Surrogate-model predictions for materials that may not exist (not first-principles results).

crystal  space group  functional  bulk modulus [GPa]
Al<sub>3</sub>PtRhScY  P4/nmm  ML-r²SCAN  115
MnSn24Ge7Te32  R3m  ML-r2SCAN+rVV10  35.4
CsO<sub>3</sub>P  P2<sub>1</sub>/c  ML-r2SCAN+U+rVV10  26.7
Au<sub>3</sub>Co<sub>5</sub>Ge<sub>5</sub>MgNb<sub>4</sub>  Imm2  ML-r2SCAN+rVV10  169
BeCl<sub>4</sub>CsRb  P2<sub>1</sub>/m  ML-r2SCAN+rVV10  17.5
Mg3In10Ga11Fe8Ru2  Fmm2  ML-r²SCAN  88
Hg<sub>3</sub>Ni<sub>8</sub>Se<sub>16</sub>  P-3m1  ML-r2SCAN+rVV10  55
Li6Ba2SrTe6  R-3  ML-r2SCAN+rVV10  29.5
Co<sub>3</sub>La<sub>2</sub>Ni<sub>3</sub>Pt  Ama2  ML-r²SCAN  121
TiV5Pd2  P-4m2  ML-r²SCAN  173
Ir<sub>3</sub>Lu<sub>2</sub>Re<sub>2</sub>  C2/m  ML-GGA-PBEsol  230
Ag<sub>8</sub>GdLaRb<sub>8</sub>S<sub>16</sub>  P1  ML-r²SCAN  27.2